These calculated values have been blurred a little, so none is exact.

Next is the Si(B)-V(B) complex in zinc-blende BAs, where approximate DFT-r2SCAN puts the trap level Et − Ev (+/0) at -0.3 eV.
For a system consisting of Sn(Zn) in wurtzite ZnO (P63mc, No. 186) (remark: at or just beyond a band edge in HSE06), the approximate DFT-r2SCAN trap level Et − Ev (+/0) is about 1.4 eV.
The predicted trap level Et − Ev (2-/4-) for the Mg(Hf)-Sr(Hf) complex in polar orthorhombic HfO2 (Pca21, No. 29) (remark: the host may rearrange around Mg_Hf–Sr_Hf(-2)), using approximate PBE0, is 2.65 eV.
The approximate DFT-r2SCAN number for the trap level Et − Ev (0/-) of the N(O)-Sr(Hf) complex in m-HfO2 (remark: N_O–Sr_Hf(0) has rearranged away from the named sites; the host may rearrange around N_O–Sr_Hf(0)) is about 1.78 eV.
If approximate DFT-r2SCAN is used for a vacancy of Be next to a vacancy of Be in wurtzite BeO (P63mc) (remark: v_Be–v_Be(-3) may not be converged; v_Be–v_Be can rearrange into a lower defect), the resulting trap level Et − Ev (2-/3-) is about 2.56 eV.
Q: What is the approximate DFT-r2SCAN trap level Et − Ev (-/2-) for the In(Sn)-N(O) complex in tetragonal SnO? A: about 0.4 eV.
In this work, the trap level Et − Ev (+/-) for the Mg(Zr)-H(i) complex in monoclinic ZrO2 (P21/c, No. 14) (remark: the host may rearrange around Mg_Zr–H_i(+1)) at the approximate DFT-HSE06 level is 0.8 eV.
The trap level Et − Ev (0/3-) for Al on Zr's site next to C on O's site in HfZrO4 (Pc, an ordered alloy), according to approximate DFT-r2SCAN, is about 3.27 eV.
For Y on Ca's site next to a vacancy of Ca in CaF2 (Fm-3m) (remark: the host may rearrange around Y_Ca–v_Ca(-3); at or just beyond a band edge in HSE06), we find the approximate DFT-HSE06 trap level Et − Ev (-/3-) to be 9.59 eV.
This section concerns the Cl(O)-Ga(Al) complex in α-Al2O3 (R-3c, No. 167), whose trap level Et − Ev (2+/+) in approximate PBE0 is about 0.53 eV.
Next is the Sc(Ga)-V(N) complex in α-GaN, where approximate DFT-r2SCAN puts the trap level Et − Ev (2+/+) at -0.59 eV.
For a system consisting of the Hf(Al)-O(i) complex in α-Al2O3 (R-3c, No. 167), the approximate DFT-r2SCAN trap level Et − Ev (+/-) is about 2.41 eV.
In the case of C on O's site next to N on O's site in α-quartz SiO2 (P3221) (remark: C_O–N_O(-1) has rearranged away from the named sites; C_O–N_O(-1) may not be converged), the trap level Et − Ev (0/-) from approximate DFT-r2SCAN is about 4.2 eV.
